Estimates, from a fitted model

Columns: ML-estimated highest zone-center phonon frequency [cm⁻¹]; ML-estimated enthalpy of formation [eV/atom]; ML-estimated Debye temperature [K]; ML-estimated shear modulus [GPa]; ML-estimated bulk modulus K [GPa]
Sr₂TeIrO₆: 736 -2.03 310 36 116
AlV₄Se₈ (F4̄3m, No. 216): 377 -0.92 300 38 88
SrB₁₂: 1133 -0.27 1100 170 189
KCr: 257 0.28 160 5.5 11.7
LaHO₂: 2568 -2.81 340 34 78
RbZr₂S₄ (Fd3̄m, No. 227): 376 -1.83 250 22 51
B₃AsO₆: 1523 -2.27 410 26 30.0
CsNiO2: 720 -1.31 230 20 47.7